Values estimated by a neural network for real and hypothetical materials

the Al<sub>0.5625</sub>Ga<sub>0.4375</sub>Sb/AlSb heterojunction on InAs<sub>0.8125</sub>Sb<sub>0.1875</sub>(001) was studied in ML-HSE06+SOC (remark: this method failed a lab check), where its hole barrier from the first layer into the second equals 0.22 eV.